Formula & Method & Remark & Energy of formation per atom [eV per atom] \\
\hline
amorphous gallium-germanium-arsenic-tellurium (4 at.% Ga, 16 at.% Ge, 24 at.% As and 56 at.% Te) & ML-r²SCAN+D3 & a learned potential made the glass & 0.06 \\
amorphous antimony-selenium (38 at.% Sb and 62 at.% Se) & ML-r²SCAN+D3 & a learned potential made the glass & -0.18 \\
a-Si34.7Sr1.1O52.1N12.2 & ML-r²SCAN & a learned potential made the glass & -2.49 \\
amorphous Ti51Si49 oxide & ML-r²SCAN & a learned potential made the glass & -2.95 \\